CsNa<sub>3</sub>Ca<sub>2</sub>Sn<sub>2</sub> in Pm, No. 6 by ML-r2SCAN+SOC => spin splitting ΔE<sub>VB</sub> 0.1 meV
SrLaCuTe<sub>2</sub>Se in Cmcm, No. 63 by ML-r2SCAN+SOC => spin splitting ΔE<sub>VB</sub> 0.0 meV
Ca<sub>8</sub>SnP<sub>3</sub>Br<sub>4</sub>N<sub>3</sub> in P-1, No. 2 by ML-r2SCAN+SOC => spin splitting ΔE<sub>VB</sub> 0.0 meV
SrYAgSSe<sub>2</sub> in Cmcm, No. 63 by ML-r2SCAN+SOC => spin splitting ΔE<sub>VB</sub> 0.0 meV
ZnCrO<sub>2</sub> in P6<sub>3</sub>/mmc, No. 194 by ML-r2SCAN+SOC => spin splitting ΔE<sub>VB</sub> 0.0 meV
CuCrZrSe<sub>4</sub> in P4<sub>1</sub>22, No. 91 by ML-r2SCAN+SOC => spin splitting ΔE<sub>VB</sub> 0.0 meV
Ca<sub>2</sub>YTaO<sub>6</sub> in R-3, No. 148 by ML-r2SCAN+SOC => spin splitting ΔE<sub>VB</sub> 0.0 meV
CsLi<sub>2</sub>TaCl<sub>8</sub> in P-1, No. 2 by ML-r2SCAN+SOC => spin splitting ΔE<sub>VB</sub> 0.0 meV
Zn<sub>2</sub>B<sub>2</sub>O<sub>5</sub> in P-1, No. 2 by ML-r2SCAN+SOC => spin splitting ΔE<sub>VB</sub> 0.0 meV
Cs<sub>2</sub>SbCl<sub>7</sub> in Fm-3m, No. 225 by ML-r2SCAN+SOC => spin splitting ΔE<sub>VB</sub> 0.0 meV
C<sub>7</sub>H<sub>19</sub>Cl<sub>2</sub>N<sub>3</sub>OPtS in Cc, No. 9 by ML-r2SCAN+SOC => spin splitting ΔE<sub>VB</sub> 9.7 meV
C<sub>13</sub>H<sub>9</sub>NO<sub>6</sub> in P-1, No. 2 by ML-r2SCAN+SOC => spin splitting ΔE<sub>VB</sub> 0.0 meV
Cs7Er3Pt6S14 in Cmme by ML-r2SCAN+SOC => spin splitting ΔE<sub>VB</sub> 0.0 meV
Ba2GeS5 in P21/c by ML-r2SCAN+SOC => spin splitting ΔE<sub>VB</sub> 0.0 meV
Sn3(AsO4)F3 in R3 by ML-r2SCAN+SOC => spin splitting ΔE<sub>VB</sub> 3.0 meV
Cu<sub>2</sub>C<sub>4</sub>O<sub>2</sub>H<sub>3</sub>SCl in P-1, No. 2 by ML-r2SCAN+SOC => spin splitting ΔE<sub>VB</sub> 0.0 meV
Rb<sub>3</sub>GdBi<sub>3</sub>Cl<sub>4</sub>F<sub>11</sub> in Pna2<sub>1</sub>, No. 33 by ML-r2SCAN+SOC => spin splitting ΔE<sub>VB</sub> 0.1 meV
RbLiTiSe<sub>3</sub> in C2/c, No. 15 by ML-r2SCAN+SOC => spin splitting ΔE<sub>VB</sub> 0.0 meV
Tl<sub>15</sub>V<sub>5</sub>Te<sub>8</sub>S<sub>12</sub> in P-1, No. 2 by ML-r2SCAN+SOC => spin splitting ΔE<sub>VB</sub> 0.0 meV
Cd<sub>3</sub>In<sub>2</sub>Si<sub>3</sub>O<sub>12</sub> in Ia-3d, No. 230 by ML-r2SCAN+SOC => spin splitting ΔE<sub>VB</sub> 0.0 meV
CaVO<sub>3</sub>Cl in Pnma, No. 62 by ML-r2SCAN+SOC => spin splitting ΔE<sub>VB</sub> 0.0 meV
RbNaMoS<sub>4</sub> in P2<sub>1</sub>/m, No. 11 by ML-r2SCAN+SOC => spin splitting ΔE<sub>VB</sub> 0.0 meV
TeP4Pb in P-1 by ML-r2SCAN+SOC => spin splitting ΔE<sub>VB</sub> 0.0 meV
NaBiO<sub>2</sub> in C2/c, No. 15 by ML-r2SCAN+SOC => spin splitting ΔE<sub>VB</sub> 0.0 meV